VPd2 (Immm, #71), neutral Pd monovacancy (v_Pd), palladium-rich environment by ML-DFT-r2SCAN → E_f (unrelaxed) 2.1 eV
La2Zr2O7 (Fd-3m), neutral O vacancy, O-rich by ML-DFT-r2SCAN → E_f (unrelaxed) 7 eV
LaPtAl (Pnma), neutral La vacancy, La-rich by ML-DFT-r2SCAN → E_f (unrelaxed) 3.3 eV
Ag2Tl (Cmcm, #63), neutral Tl monovacancy (VTl), thallium-rich environment by ML-DFT-r2SCAN → E_f (unrelaxed) 0.8 eV